Surrogate-model predictions

Task: estimate the ML-predicted HSE result for the K-K pair (K$_{\mathrm{i}}$–K$_{\mathrm{i}}$) in ZnO.
Answer: binding energy (positive if they attract) (between neutral defects) -0.35 eV

Q: What does surrogate HSE give for Sn on Al's site next to interstitial K in α-Al2O3 (R-3c)?
A: The binding energy (positive if they attract) (Sn_Al(+1) + K_i(+1) → Sn_Al–K_i(+2)) is -0.32 eV.

Task: estimate the ML-HSE result for the Hf-Co pair (Hf$_{\mathrm{Ga}}$–Co$_{\mathrm{i}}$) in GaN.
Answer: binding energy (positive if they attract) (Hf_Ga(+1) + Co_i(+2) → Hf_Ga–Co_i(+3)) -0.93 eV

Q: What does estimated HSE give for Se on C's site next to Ti on Si's site in 4H-SiC (P63mc)?
A: The binding energy (positive if they attract) (between neutral defects) is 1.33 eV.